Learned estimates of DFT results for materials that may not exist:

When Al on Zn's site in Zn3HgS4 (space group P-43m) (in the growth that favours it most) is calculated with ML-r2SCAN with HSE06 band edges (remark: further charges may be stable), the formation energy with the Fermi level at midgap is -0.13 eV.

We ran ML-r2SCAN with HSE06 band edges on Se_i in Li3PSe4 (space group P-43m) (Δμ at the growth limit of lowest defect ΔHf) (remark: further charges may be stable) and found that its formation energy with the Fermi level at midgap is 1.10 eV.

We ran an ML model of the study of a defect (r2SCAN+rVV10, against HSE06's band edges, with one trapped carrier's self-interaction removed) on Pt_V in potassium silver vanadium sulfide K2AgVS4 (space group Fddd) (remark: further charges may be stable) and found that its defect formation energy at mid-gap under the most favorable growth conditions is 1.85 eV.

We ran ML-r2SCAN+rVV10 with HSE06 band edges on Vac_Se in LiGa2SbSe2 (space group I-4m2) (Δμ at the growth limit of lowest defect ΔHf) (remark: further charges may be stable) and found that its formation energy with the Fermi level at midgap is 1.90 eV.

When Er on Au's site in FeAu2CrS4 (space group P-3m1) (in the growth that favours it most) is calculated with ML-r2SCAN with HSE06 band edges (remark: further charges may be stable), the formation energy with the Fermi level at midgap is 3.59 eV.

When La on Ca's site in CaCN2 (space group R-3m) (in the growth that favours it most) is calculated with ML-r2SCAN with HSE06 band edges (remark: further charges may be stable), the formation energy with the Fermi level at midgap is 0.12 eV.

When Li_i in As2Te3 (space group R-3m) is calculated with an ML model of the study of a defect (r2SCAN+rVV10, against HSE06's band edges) (remark: further charges may be stable), the defect formation energy at mid-gap under the most favorable growth conditions is 0.67 eV.

We ran ML-r2SCAN+rVV10 with HSE06 band edges on As_Se in sodium dysprosium selenide NaDySe2 (space group R-3m) (Δμ at the growth limit of lowest defect ΔHf) (remark: further charges may be stable) and found that its formation energy with the Fermi level at midgap is 0.86 eV.

When F_O in indium titanium oxide In2Ti2O7 (space group C2/m) (Δμ at the growth limit of lowest defect ΔHf) is calculated with ML-r2SCAN with HSE06 band edges (remark: further charges may be stable), the formation energy with the Fermi level at midgap is -0.58 eV.

We ran ML-r2SCAN with HSE06 band edges on Vac_F in strontium aluminum fluoride SrAlF5 (space group P21/c) (Δμ at the growth limit of lowest defect ΔHf) (remark: further charges may be stable) and found that its formation energy with the Fermi level at midgap is -0.93 eV.

When Cl on S's site in Nb2PS10 (space group P21212) (in the growth that favours it most) is calculated with ML-r2SCAN+rVV10 with HSE06 band edges (remark: further charges may be stable), the formation energy with the Fermi level at midgap is 1.14 eV.

When As_Se in K2GeSe3 (space group P-1) (Δμ at the growth limit of lowest defect ΔHf) is calculated with ML-r2SCAN+rVV10 with HSE06 band edges (remark: further charges may be stable), the formation energy with the Fermi level at midgap is 1.08 eV.

When Li on Mg's site in Mg2B2O5 (space group P-1) (in the growth that favours it most) is calculated with ML-r2SCAN with HSE06 band edges (remark: further charges may be stable), the formation energy with the Fermi level at midgap is -0.32 eV.

When Rb vacancy in Rb17SiTe3Pd21S28 (space group P1) (in the growth that favours it most) is calculated with ML-r2SCAN+rVV10 with HSE06 band edges (remark: further charges may be stable), the formation energy with the Fermi level at midgap is 0.64 eV.

We ran ML-r2SCAN+rVV10 with HSE06 band edges on Si_i in SiGeS4 (space group P-4m2) (Δμ at the growth limit of lowest defect ΔHf) (remark: further charges may be stable) and found that its formation energy with the Fermi level at midgap is 2.55 eV.

When Al_i in intermetallic BaAl2Bi2 (space group P-3m1) (Δμ at the growth limit of lowest defect ΔHf) is calculated with ML-r2SCAN+rVV10 with HSE06 band edges (remark: further charges may be stable), the formation energy with the Fermi level at midgap is 1.52 eV.